Estimates from a network trained on simulations for possibly hypothetical materials (not calculations)

amorphous Zr0.53Hf0.28La0.19O1.1N0.54 was studied in ML-r2SCAN with HSE06's shift (remark: a learned potential made the glass; this method failed a lab check), where its predicted optical gap E_opt from Tauc extrapolation equals 3.38 eV.
amorphous La94K6 oxide was studied in ML-r2SCAN with HSE06's shift (remark: a learned potential made the glass; this method failed a lab check), where its predicted optical gap E_opt from Tauc extrapolation equals 4.77 eV.
a-S-Se-As-Sn (29 at.% Se, 25 at.% As and 14 at.% Sn, balance S) was studied in ML-r2SCAN with HSE06's shift (remark: a learned potential made the glass; this method failed a lab check), where its predicted optical gap E_opt from Tauc extrapolation equals 1.48 eV.
amorphous tantalum titanium niobium silicon oxide (Ti/(Ta+Ti+Nb+Si) = 0.2, Nb/(Ta+Ti+Nb+Si) = 0.12, Si/(Ta+Ti+Nb+Si) = 0.1) was studied in ML-r2SCAN with HSE06's shift (remark: a learned potential made the glass; this method failed a lab check), where its predicted optical gap E_opt from Tauc extrapolation equals 4.39 eV.
Within ML-r2SCAN with HSE06's shift, a-HfTeON (33.3 at.% Hf, 4.5 at.% Te, 34.8 at.% O and 27.3 at.% N) (remark: a learned potential made the glass; this method failed a lab check) is found to have a predicted optical gap E_opt from Tauc extrapolation of 3.13 eV.
Within ML-r2SCAN with HSE06's shift, amorphous silicon boron phosphorus oxide (B/(Si+B+P) = 0.32, P/(Si+B+P) = 0.07) (remark: a learned potential made the glass; this method failed a lab check) is found to have a predicted optical gap E_opt from Tauc extrapolation of 8.13 eV.
a-AlSiON (23.9 at.% Al, 15.9 at.% Si, 45.1 at.% O and 15 at.% N) was studied in ML-r2SCAN with HSE06's shift (remark: a learned potential made the glass; this method failed a lab check), where its predicted optical gap E_opt from Tauc extrapolation equals 5.36 eV.
Within ML-r2SCAN with HSE06's shift, a-ZrSe₉ (remark: a learned potential made the glass; this method failed a lab check) is found to have a predicted optical gap E_opt from Tauc extrapolation of 1.41 eV.
Within ML-r2SCAN with HSE06's shift, a-YMgON (37.2 at.% Y, 5.1 at.% Mg, 51.4 at.% O and 6.3 at.% N) (remark: a learned potential made the glass; this method failed a lab check) is found to have a predicted optical gap E_opt from Tauc extrapolation of 3.68 eV.
Within ML-r2SCAN with HSE06's shift, a-Se-Ge-S (42 at.% Ge and 15 at.% S, balance Se) (remark: a learned potential made the glass; this method failed a lab check) is found to have a predicted optical gap E_opt from Tauc extrapolation of 1.31 eV.
amorphous tin germanium phosphorus oxide (Sn₀.₈₁Ge₀.₁P₀.₀₉O₂.₀₄₅) was studied in ML-r2SCAN with HSE06's shift (remark: a learned potential made the glass; this method failed a lab check), where its predicted optical gap E_opt from Tauc extrapolation equals 2.53 eV.
Within ML-r2SCAN with HSE06's shift, a-SiAlBON (19.3 at.% Si, 12 at.% Al, 7.3 at.% B, 49.1 at.% O and 12.3 at.% N) (remark: a learned potential made the glass; this method failed a lab check) is found to have a predicted optical gap E_opt from Tauc extrapolation of 5.82 eV.